ML estimates for materials that may not exist

With ML-DFT-r2SCAN, we obtain for Al3PdPtSc3 in R3 a Poisson ratio of 0.31.
With ML-DFT-r2SCAN, we obtain for CoPtRhW in I-4m2 a Poisson ratio of 0.30.
Calculations on Ag3SrTa in P4/nmm with ML-DFT-r2SCAN yield a Poisson ratio of 0.35.
With ML-DFT-r2SCAN, we obtain for Ac2O3 in P-3m1 a Poisson ratio of 0.33.
With ML-DFT-r2SCAN, we obtain for YAuGe in Cmmm a Poisson ratio of 0.30.
Calculations on In27Mg9N2Nb8O12 in Cmcm with ML-DFT-r2SCAN yield a Poisson ratio of 0.29.
Calculations on As2O6Ti in C2/m with ML-r2SCAN+U yield a Poisson ratio of 0.24.
Calculations on MgRh4 in I4/m with ML-DFT-r2SCAN yield a Poisson ratio of 0.28.
Calculations on Ca2Ga3MnPt4 in P-4m2 with ML-DFT-r2SCAN yield a Poisson ratio of 0.37.
With ML-DFT-r2SCAN, we obtain for CrIr3P4Sc2 in P-4m2 a Poisson ratio of 0.36.
With ML-DFT-r2SCAN, we obtain for Mo4TiV3 in P4/mmm a Poisson ratio of 0.42.
With ML-DFT-r2SCAN, we obtain for hexagonal holmium trihydride a Poisson ratio of 0.21.
With ML-DFT-r2SCAN, we obtain for Ca3O28Sc6Sn6Zn3 in P321 a Poisson ratio of 0.33.
With ML-DFT-r2SCAN, we obtain for AgCaIr in Imma a Poisson ratio of 0.32.
Calculations on Ca2Ge3Pd4Zn in P-4m2 with ML-DFT-r2SCAN yield a Poisson ratio of 0.40.
With ML-r2SCAN+U, we obtain for Fe3O12Si4 in P-1 a Poisson ratio of 0.24.